The ML-estimated specific electrical resistance of Tb3Sn13Ir4 (room temperature) is 62 μΩ cm.
Here we consider Fe3Si0.91As0.09, which has an ML-estimated electrical resistivity of 64 microhm-centimetres.